Crystal & Space group & Case & Functional & Remark & Result \\
\hline
TlAs & P6$_3$mc & - & ML-r²SCAN+rVV10 & without LO-TO splitting & highest-frequency Γ mode without LO–TO splitting 190 1/cm \\
Ca$_8$Pt$_2$Sb & C2/m & - & ML-r2SCAN meta-GGA & - & heat of formation -0.7 eV per atom \\
ordered Hg$_{0.25}$Zn$_{0.75}$S & Ama2 & mercury-on-zinc antisite defect ($\mathrm{Hg_{Zn}}$), in the growth that favours it most & ML-r²SCAN+rVV10 with HSE06 band edges & further charges may be stable & formation energy ΔE$_f$ with the Fermi level at the center of the bandgap 0.1 eV \\
Ca$_3$Al$_2$P$_4$ & C2/c & - & ML-r2SCAN meta-GGA & - & mean κ$_{lat}$ at 300 K with no phonon–isotope scattering (r2SCAN phonon BTE) 2.8 W/(m·K) \\